Machine-learning estimates, not calculations

SrMg(111) on barium stannate (110) by ML-estimated r2SCAN+rVV10 (remark: this method failed a lab check: work of separation) -> W_sep 2.5 J m⁻²
Ru4Si3(001) on YPt2(110) by ML-estimated r2SCAN+rVV10 -> W_sep 4.2 J m⁻²
titanium aluminum carbide 312 (0001) on holmium(0001) by ML-estimated r2SCAN+rVV10 -> W_sep 3.2 J m⁻²
dinickel silicide (100) on tellurium dioxide (110) by ML-estimated r2SCAN+rVV10 (remark: this method failed a lab check: work of separation) -> W_sep 1.6 J m⁻²
rutile-type iridium oxide (101)–beryllium(0001) interface by ML-estimated r2SCAN+rVV10 (remark: this method has passed no lab check, and failed one on pairs that react) -> W_sep 4.7 J m⁻²
Bi2Te2Se(0001) on bismuth oxysulfide (011) by ML-estimated r2SCAN+rVV10 -> W_sep 0.3 J m⁻²
zinc metavanadate (10-1) on Ba2ZrO4(110) by ML-estimated r2SCAN+rVV10 -> W_sep 1 J m⁻²
nickel monoboride (010) on cesium hexachloroplumbate(IV) (100) by ML-estimated r2SCAN+rVV10 (remark: this method failed a lab check: work of separation) -> W_sep 0.2 J m⁻²
neodymium scandate (100) on Bi2In4S9(001) by ML-estimated r2SCAN+rVV10 -> W_sep 1.2 J m⁻²
titanium dioxide (100) (P42/mnm) on AlGaAs2(100) [zincblende (110)] by ML-estimated r2SCAN+rVV10 -> W_sep 0.6 J m⁻²
titanium(10-11) on tantalum diarsenide (10-1) by ML-estimated r2SCAN+rVV10 -> W_sep 4 J m⁻²
TiAlN2(001) [rock salt (100)] on nickel monoaluminide (110) by ML-estimated r2SCAN+rVV10 -> W_sep 2.4 J m⁻²